Estimated by a model fitted to DFT

Pa-3 CuS2(110) on Fm-3m Al(110) was studied in estimated r2SCAN+rVV10, where its W_sep equals 2.6 J/m^2. Within estimated r2SCAN+rVV10, the hexagonal Ru(0001)/hexagonal CuS(0001) interface is found to have a W_sep of 2.7 J/m^2. Within estimated r2SCAN+rVV10, Ni(111) on a Si-terminated FeSi-structured CoSi(111) substrate (remark: this method has passed no lab check, and failed one on pairs that react) is found to have a W_sep of 4.2 J/m^2. Within estimated r2SCAN+rVV10, the tetragonal PbTiO₃(100)/cubic BN(100) interface is found to have a W_sep of 2.9 J/m^2. Within estimated r2SCAN+rVV10, the γ′-Cu₃Al(100)/cubic C(111) interface (remark: this method failed a lab check: work of separation) is found to have a W_sep of 4.5 J/m^2. Within estimated r2SCAN+rVV10, the cubic ScPt₃(111)/monoclinic MoO₂(100) interface is found to have a W_sep of 2.5 J/m^2. the hexagonal NiSb(0001)/fcc Pb(110) interface was studied in estimated r2SCAN+rVV10, where its W_sep equals 2.3 J/m^2. P4/nmm PrOCl(001) on P-4m2 AlGaAs2(001) [zincblende (100)] was studied in estimated r2SCAN+rVV10, where its W_sep equals 0.5 J/m^2. the cubic HfB₁₂(110)/tetragonal FeNi(001) interface was studied in estimated r2SCAN+rVV10, where its W_sep equals 5.8 J/m^2. Within estimated r2SCAN+rVV10, the trigonal AgScSe₂(101̄2)/rhombohedral KLaO₂(0001) interface is found to have a W_sep of 0.3 J/m^2. Within estimated r2SCAN+rVV10, Im-3m W(110) on F-43m ZnSe(110) (remark: this method failed a lab check: work of separation) is found to have a W_sep of 2.1 J/m^2. Within estimated r2SCAN+rVV10, the cubic SrHg(110)/cubic PbTe(100) interface (remark: this method failed a lab check: work of separation) is found to have a W_sep of 1 J/m^2. Within estimated r2SCAN+rVV10, the bcc Nb(100)/hexagonal BN(0001) interface (remark: this method failed a lab check: work of separation) is found to have a W_sep of 0.7 J/m^2. Within estimated r2SCAN+rVV10, Pm-3m HoMg(100) on I4/mcm Mo2B(101) is found to have a W_sep of 3.6 J/m^2. Within estimated r2SCAN+rVV10, the tetragonal Zr₂Si(101)/C15 LuIr₂(100) interface is found to have a W_sep of 4.6 J/m^2. the tetragonal Zr₃Te(100)/sulvanite-type Cu₃VSe₄(100) interface was studied in estimated r2SCAN+rVV10 (remark: this method failed a lab check: work of separation), where its W_sep equals 1.9 J/m^2.